compound, space group, method, remark, highest phonon wavenumber at q = 0 (without LO–TO splitting) [cm^-1]
B2PAs, P-4m2, ML-r2SCAN+rVV10, without LO-TO splitting, 784
Al6O8(O2), P-1, ML-r2SCAN+U, without LO-TO splitting, 985
Cs2Rb2UBiO8, P21/c, ML-r2SCAN, without LO-TO splitting, 766
AgGa5Se8, P-42m, ML-r2SCAN+rVV10, without LO-TO splitting, 285
CaZrRhAl, F-43m, ML-r2SCAN, without LO-TO splitting, 282
MgLa2O4, C2/c, ML-LDA, without LO-TO splitting, 635
C32H30N2O8, Pbca, ML-r2SCAN+rVV10, without LO-TO splitting, 3294
SrMgZn2, P63/mmc, ML-r2SCAN, without LO-TO splitting, 229